Surrogate-model predictions

With estimated r2SCAN meta-GGA, we obtain for V_C-mediated N_C diffusion in 4H-SiC [P6₃mc] (+3 charge state) a migration barrier of 4.55 eV. Calculations on Al on In's site next to O on In's site in InGaZnO4 [P2/m] (an ordered alloy) with surrogate HSE06 hybrid DFT yield a binding energy of the complex for Al_In⁰ + O_In⁺¹ → (Al_In-O_In)⁺¹ (energy released on pairing) of 0.4 eV. With surrogate HSE06 hybrid DFT, we obtain for Zn on Al's site next to interstitial O in alpha-Al2O3 [R-3c] a binding energy of the complex for Zn_Al⁻¹ + Oᵢ⁺¹ → (Zn_Al-Oᵢ)⁰ (energy released on pairing) of 0.95 eV. With estimated r2SCAN meta-GGA, we obtain for interstitial Ta diffusion in CdTe (+5 charge state) a migration barrier of 1.65 eV.